We used a machine-learned model to estimate what the named method would give for every value below; these are not calculations or measurements. Some random noise has been added.

This section concerns Au (fcc) on Si(110) with a single S interstitial at the interface (remark: an idealized interface), whose interface segregation energy in ML-predicted r2SCAN is -1.30 eV.
Property: segregation energy (dopant energy at the best interface site minus that inside the semiconductor); system: Hf3Si2 on Si(111) with an extra vanadium atom between lattice sites at the interface (remark: an idealized interface); ML-predicted r2SCAN value: about -2.8 eV.
The ML-predicted r2SCAN functional places the bulk-to-interface segregation energy for the Mo interstitial at the interface of Si(110) with an overlayer of IrSn2 (remark: an idealized interface) at about -2.0 eV.
Going by ML-predicted r2SCAN, the solute segregation energy (energy with the dopant at its preferred interface site less that with it in the semiconductor) for the Bi-on-Si substitution at the boundary between Si(001) and a film of alpha-FeSi2 (remark: an idealized interface) should be -1.8 eV.
ML-predicted r2SCAN interfacial segregation energy for V3Ge on Ge(110) with interstitial Cr at the interface (remark: an idealized interface): about -3.7 eV.
The ML-predicted r2SCAN value of the bulk-to-interface segregation energy for amorphous SiO1.22N0.52 on SiGe(001) with an extra Fe atom between lattice sites at the interface (remark: an idealized interface; a learned potential made the glass) is about -0.6 eV.
For a system consisting of TiIr on Si(110) with interstitial Nb at the interface (remark: an idealized interface), the ML-predicted r2SCAN segregation energy (energy change on moving the dopant from inside the semiconductor to its most stable interface site) is -2.3 eV.
The ML-predicted r2SCAN functional places the interface segregation energy for a substitutional P atom at the buried interface of Ni3B-covered SiGe(110) (remark: an idealized interface) at -1.1 eV.
Here the dopant segregation energy for N at an interstitial site at the interface between NbGe2 and Si(110) (remark: an idealized interface) is given by ML-predicted r2SCAN as -1.11 eV.
The ML-predicted r2SCAN data give the dopant segregation energy (best interface site relative to the semiconductor interior, negative if the interface is preferred) for Tl on SiGe(001) with B substituting for Si at the interface (remark: an idealized interface) as about -0.4 eV.
The dopant segregation energy (best interface site relative to the semiconductor interior, negative if the interface is preferred) for the Mn interstitial at the interface of SiGe(001) with an overlayer of Sc (remark: an idealized interface), according to ML-predicted r2SCAN, is about -1.34 eV.
At the ML-predicted r2SCAN level, the dopant segregation energy (best interface site relative to the semiconductor interior, negative if the interface is preferred) for the Nb_i defect at the junction of Mo2N (relaxed from COD 1541975) and Ge(001) (remark: an idealized interface) is about -3.0 eV.
